About these data: all values are estimated by a machine-learned model of the named method and are neither calculated nor measured. Some random noise has been added.

The ML-predicted HSE06 hybrid DFT number for the binding energy (positive if they attract) (between neutral defects) of the (Cu_i + N_O) complex in bromellite (BeO) is about 6.66 eV.
For the binding energy (positive if they attract) (between neutral defects) for Ga on B's site next to interstitial Mn in BN (F-43m), the ML-predicted HSE06 hybrid DFT value is 0.8 eV.
With exchange and correlation described by ML-predicted r2SCAN meta-GGA, the segregation energy per dopant atom for the Zn_i defect located at the Ge(110)/Ni$_3$Si boundary (remark: an idealized interface) is about -2.1 eV.
For an interface between Bi and Si(001) containing arsenic occupying one Si site (remark: an idealized interface), the ML-predicted r2SCAN meta-GGA interface segregation energy is about -0.7 eV.
Evaluating the E_bind for neutral pair from neutral constituents (isolated defects minus complex) for a vacancy of Ca next to interstitial Pt in CaF2 (Fm-3m) with ML-predicted HSE06 hybrid DFT gives 9.57 eV.
Result for the $\mathrm{Zr_{i}}$–$\mathrm{Bi_{O}}$ center in cubic scandia (Ia$\bar{3}$), ML-predicted HSE06 hybrid DFT level, binding energy (positive if they attract) (between neutral defects): 3.98 eV.
The ML-predicted HSE06 hybrid DFT result for the interstitial-to-cluster binding energy of niobium at an interstitial site bound to a single As4V defect in Si (remark: all defects neutral) is about 1.16 eV.
In this work, the work of adhesion (energy per area to part the interface into relaxed surfaces, leaving the impurity where the energy is lower) for W(110) on ZrO$_2$(101) (tetragonal zirconia type) with 0.40 ML of chlorine where the two meet (remark: not checked against measurements) at the ML-predicted r2SCAN meta-GGA level is 0.03 J m-2.
The pairing energy for neutral defects (> 0 is attractive) for a vacancy of O next to S on O's site in α-Al2O3 (R-3c), according to ML-predicted HSE06 hybrid DFT, is about 0.3 eV.
[ML-predicted r2SCAN meta-GGA] The film-substrate work of separation (including relaxation, with the impurity remaining on the surface where it is more stable) for zircon-type ZrSiO$_4$(101) coated with Sn(100), with 9.1e14 atoms/cm² of boron at the boundary (remark: not checked against measurements) is 0.51 J m-2.
Note that the ML-predicted r2SCAN meta-GGA relaxed work of separation (cost per unit area of detaching the film, with the impurity on the more favourable face) for the CuZn(110)/Zr-terminated 211 MAX-type Zr$_2$SnC(0001) stack with 1/3 ML of carbon between the layers (remark: not checked against measurements) is 3.34 J m-2.
Note on W(110) deposited over chlorine at a coverage of 0.55 ML on ZrO$_2$(110) (polar orthorhombic hafnia type) (remark: this method failed a lab check: a work of adhesion's change between two substrates): film-substrate work of separation (including relaxation, with the impurity remaining on the surface where it is more stable) with ML-predicted r²SCAN+rVV10 is 0.4 J m-2.
Note on Lu on Si(111) with iron at an interstitial site at the interface (remark: an idealized interface): best-site segregation energy with ML-predicted r2SCAN meta-GGA is -2.5 eV.
Going by ML-predicted HSE06 hybrid DFT, the complex binding energy (neutral pair from neutral constituents, positive if bound) for a Pt substitutional on Ge complexed with a W substitutional on Ge in zinc-blende Si0.5Ge0.5 (F-43m, an ordered alloy) should be 0.3 eV.
The table lists the ML-predicted HSE06 hybrid DFT pairing energy for neutral pair from neutral constituents (positive means attraction) for the Ba_B–C_N pair in h-BN (P6_3/mmc, no. 194) as 0.77 eV.
Note on a vacancy of Al next to Si on Al's site in zinc-blende AlAs (F-43m): E_bind (energy released on pairing) for neutral pair from neutral constituents with ML-predicted HSE06 hybrid DFT is about 1.86 eV.
